Machine-learning estimates, not calculations

Lu (0001) [P63/mmc]/NbRu (101) [P4/mmm]; ML-predicted r²SCAN+rVV10; work of separation per unit area 3.84 J/m²
YSi2 (10-10) [P6/mmm]/ZnSb (001) [Pbca]; ML-predicted r²SCAN+rVV10 (remark: this method failed a lab check: work of separation); work of separation per unit area 0.86 J/m²
YbIn (111) [Pm-3m]/Ti2O (01-11) [P-3m1]; ML-predicted r²SCAN+rVV10; work of separation per unit area 2.22 J/m²
Li2CO3 (001)/Hf (0001) interface; ML-predicted r²SCAN+rVV10 (remark: this method failed a lab check: a work of adhesion's change between two substrates); interface separation energy 0.48 J/m²